Crystal & Theory & Remark & Result \\
\hline
YOF(0001) on a Mg$_{4}$Ta$_{2}$O$_{9}$(0001) substrate & ML-r²SCAN+rVV10 with HSE06 band edges & - & band offset VBM(YOF) − VBM(Mg$_{4}$Ta$_{2}$O$_{9}$) -0.77 eV \\
LaYO$_{3}$(100) on a MgGeP$_{2}$(110) substrate & ML-r²SCAN+rVV10 with HSE06 band edges & - & band offset VBM(LaYO$_{3}$) − VBM(MgGeP$_{2}$) -2.26 eV \\
P63/mmc LaSeF(0001) on Pna21 CdP2(010) & ML-r²SCAN+rVV10 with HSE06 band edges & - & band offset VBM(LaSeF) − VBM(CdP$_{2}$) -0.85 eV \\
LiCl(100) on an As$_{2}$Te$_{3}$(001) substrate & ML-r²SCAN+rVV10 with HSE06 band edges & - & band offset VBM(LiCl) − VBM(As$_{2}$Te$_{3}$) -3.05 eV \\
hexagonal MoS$_{2}$(0001) on a ScPO$_{4}$(110) substrate & ML-r²SCAN+rVV10 with HSE06 band edges & - & band offset VBM(MoS$_{2}$) − VBM(ScPO$_{4}$) 3.71 eV \\
CdTe(111)A on an In$_{2}$Si$_{2}$O$_{7}$(110) substrate & ML-r²SCAN+rVV10 with HSE06 band edges & - & band offset VBM(CdTe) − VBM(In$_{2}$Si$_{2}$O$_{7}$) 3.28 eV \\
NaBr(100) on a Ba$_{2}$ZnN$_{2}$(001) substrate & ML-r²SCAN+rVV10 with HSE06 band edges & - & band offset VBM(NaBr) − VBM(Ba$_{2}$ZnN$_{2}$) -3.04 eV \\
R-3m RbNdO2(0001) on P3121 Se(10-10) & ML-r²SCAN+rVV10 with HSE06 band edges & 4f levels left out & band offset VBM(RbNdO$_{2}$) − VBM(Se) 0.27 eV \\
AlN(11$\bar{2}$0) on a GdNbO$_{4}$(010) substrate & ML-r²SCAN+rVV10 with HSE06 band edges & 4f levels left out & band offset VBM(AlN) − VBM(GdNbO$_{4}$) 1.35 eV \\
CuInS$_{2}$(101) on a NaInSe$_{2}$(11$\bar{2}$0) substrate & ML-r²SCAN+rVV10 with HSE06 band edges & - & band offset VBM(CuInS$_{2}$) − VBM(NaInSe$_{2}$) 0.78 eV \\
MgB$_{9}$N(0001) on a Ca$_{3}$PN(110) substrate & ML-r²SCAN+rVV10 with HSE06 band edges & - & band offset VBM(MgB$_{9}$N) − VBM(Ca$_{3}$PN) -0.95 eV \\
SiO$_{2}$(001) (I$\bar{4}$2d) on a cubic ZnS(110) substrate & ML-r²SCAN+rVV10 with HSE06 band edges & - & band offset VBM(SiO$_{2}$) − VBM(ZnS) -2.64 eV \\
NaErS$_{2}$(0001) on a Sr$_{2}$NI(0001) substrate & ML-r²SCAN+rVV10 with HSE06 band edges & 4f levels left out & band offset VBM(NaErS$_{2}$) − VBM(Sr$_{2}$NI) 1.53 eV \\
YF$_{3}$(101) on a Si$_{3}$Ge(112) [diamond structure (110)] substrate & ML-r²SCAN+rVV10 with HSE06 band edges & - & band offset VBM(YF$_{3}$) − VBM(Si$_{3}$Ge) -6.81 eV \\
Ge$_{2}$ON$_{2}$(100) on a Ba$_{2}$In$_{2}$O$_{5}$(100) substrate & ML-r²SCAN+rVV10 with HSE06 band edges & - & band offset VBM(Ge$_{2}$ON$_{2}$) − VBM(Ba$_{2}$In$_{2}$O$_{5}$) -1.82 eV \\
Fm-3m SnTe(110) on P3121 GeO2(10-11) & ML-r²SCAN+rVV10 with HSE06 band edges & - & band offset VBM(SnTe) − VBM(GeO$_{2}$) 4.49 eV \\
cubic C(110) on a CuInSe$_{2}$(103) substrate & ML-r²SCAN+rVV10 with HSE06 band edges & - & band offset VBM(C) − VBM(CuInSe$_{2}$) -0.88 eV \\
ZnGeAs$_{2}$(110) on a BaSnO$_{3}$(110) substrate, lattice match 3 & ML-r²SCAN+rVV10 with HSE06 band edges & - & band offset VBM(ZnGeAs$_{2}$) − VBM(BaSnO$_{3}$) 3.09 eV \\
Fm-3m NaCl(100) on P63/mmc YCuO2(11-20) & ML-r²SCAN+rVV10 with HSE06 band edges & - & band offset VBM(NaCl) − VBM(YCuO$_{2}$) -2.39 eV \\
monoclinic ZrO$_{2}$(111) on a ZnTe(110) substrate & ML-r²SCAN+rVV10 with HSE06 band edges & - & band offset VBM(ZrO$_{2}$) − VBM(ZnTe) -3.01 eV \\
NiBr$_{2}$(0001) on a MgMoN$_{2}$(0001) substrate & ML-r²SCAN+rVV10 with HSE06 band edges & - & band offset VBM(NiBr$_{2}$) − VBM(MgMoN$_{2}$) -2.32 eV \\
Dy$_{2}$O$_{3}$(110) on a CuInSe$_{2}$(110) substrate & ML-r²SCAN+rVV10 with HSE06 band edges & 4f levels left out & band offset VBM(Dy$_{2}$O$_{3}$) − VBM(CuInSe$_{2}$) -2.34 eV \\
P31c Ge3N4(10-10) on Pm-3m K3AuO(110) & ML-r²SCAN+rVV10 with HSE06 band edges & - & band offset VBM(Ge$_{3}$N$_{4}$) − VBM(K$_{3}$AuO) -0.69 eV \\
ZnSnF$_{6}$(11$\bar{2}$0) on a c-BN(111)B substrate & ML-r²SCAN+rVV10 with HSE06 band edges & - & band offset VBM(ZnSnF$_{6}$) − VBM(BN) -4.00 eV \\
CuInS$_{2}$(103) on a BaNb$_{2}$O$_{6}$(010) substrate & ML-r²SCAN+rVV10 with HSE06 band edges & - & band offset VBM(CuInS$_{2}$) − VBM(BaNb$_{2}$O$_{6}$) 3.01 eV \\
Cmce KO(111) on Cmc21 Si2N2O(110) & ML-r²SCAN+rVV10 with HSE06 band edges & - & band offset VBM(KO) − VBM(Si$_{2}$N$_{2}$O) 1.56 eV \\
Na$_{2}$HgO$_{2}$(110) on an As$_{2}$Te$_{3}$(001) substrate, lattice match 2 & ML-r²SCAN+rVV10 with HSE06 band edges & - & band offset VBM(Na$_{2}$HgO$_{2}$) − VBM(As$_{2}$Te$_{3}$) -1.79 eV \\
Pa-3 RuTe2(110) on P21/c As2Se3(010) & ML-r²SCAN+rVV10 with HSE06 band edges & - & band offset VBM(RuTe$_{2}$) − VBM(As$_{2}$Se$_{3}$) 0.08 eV \\
Fm-3m GeTe(100) on P63mc ZnO(11-20) & ML-r²SCAN+rVV10 with HSE06 band edges & - & band offset VBM(GeTe) − VBM(ZnO) 2.67 eV \\
HfPdSn(110) on a SrO(100) substrate, lattice match 2 & ML-r²SCAN+rVV10 with HSE06 band edges & - & band offset VBM(HfPdSn) − VBM(SrO) 3.44 eV \\
CaMoO$_{4}$(001) on a ZnSnP$_{2}$(110) substrate, lattice match 2 & ML-r²SCAN+rVV10 with HSE06 band edges & - & band offset VBM(CaMoO$_{4}$) − VBM(ZnSnP$_{2}$) -3.57 eV \\
SiO$_{2}$(100) (P4$_{1}$2$_{1}$2) on a trigonal La$_{2}$O$_{3}$(0001) substrate & ML-r²SCAN+rVV10 with HSE06 band edges & - & band offset VBM(SiO$_{2}$) − VBM(La$_{2}$O$_{3}$) -1.48 eV \\